Estimates, from a fitted model

Columns: ML-estimated bulk modulus [GPa]; ML-estimated ΔH_f [eV/atom]; ML-estimated room-temperature thermal conductivity [W/(cm K)]; ML-estimated temperature of fusion [K]; ML-estimated highest phonon frequency [cm⁻¹]
Bi1 S4 Ti1 = 42.3 -0.9 0.0113 1137 423
Fe3Cu4Rh2S10 = 81 -0.50 0.055 1207 366
Ag1 Ca1 Sb2 = 49.9 -0.55 0.179 1113 180
Hf1 I1 O1 = 44.6 -2.3 0.0411 1605 543
Fe2.925Sr0.0243Ca0.0567Mg0.069Al1.9Si3O12 = 178 -2.8 0.0432 1732 1014
Re3 Si1 = 327 -0.16 0.137 2413 347
Sc3SnC = 109 -0.9 0.217 2261 513
Ca1 Fe1 Ge2 O6 = 108 -2.2 0.0368 1507 852
Ce1 Fe2 N1 Si1 = 148 -0.9 0.0423 1700 599
Cr1 Nb2 O7 Tl1 = 119 -2.5 0.0140 1661 865
Nb0.04Mo0.96B2 = 300 -0.43 0.71 2658 871
C5 Cl6 Cr3 = 19.0 -0.54 0.0276 817 1354
Bi1.9Sb0.1Te3 = 35.1 -0.16 0.0131 858 138
S4 Ti1 Zr1 = 41.5 -1.6 0.0421 1418 359
CsFe(GeO3)2 = 67 -1.9 0.0280 1363 917
H2 P1 = 6.3 0.00 0.052 230 2819
Cr3In2Te12 = 32.7 -0.26 0.0220 927 232
VTbTaNb = 107 0.00 0.120 1620 263
PdCoGa = 168 -0.40 0.198 1225 258
TbRu4As12 (Im-3) = 135 -0.48 0.0322 1515 304
K4 Rb2 S2 Te1 = 17.0 -1.3 0.0131 1041 178
B1 Sn3 V5 = 135 -0.28 0.0489 1643 576
Eu1 Sn6 = 47.3 -0.33 0.152 753 153
BaCe0.88Nd0.12O2.925 = 105 -3.5 0.0242 2144 586
Cl1 Nd1 S1 = 67 -2.5 0.0155 1547 297
As5 Fe4 La1 Rb1 Sc1 = 59 -0.69 0.0250 1623 301
BTe0.95S0.05 = 37.5 -0.03 0.152 1172 1050
Ca0.96Sr0.05Sn1.01Fe0.01Si0.98O5 = 119 -2.8 0.0333 1842 987
Cd0.8Mg0.2O = 148 -1.7 0.052 1727 423
Ag1 Te4 Zr1 = 35.7 -0.57 0.0082 1163 207
Mg0.656Zn0.164Al0.405Si0.775O3 = 167 -3.2 0.0318 1798 1045
Al4 As1 = 72 -0.14 0.229 964 379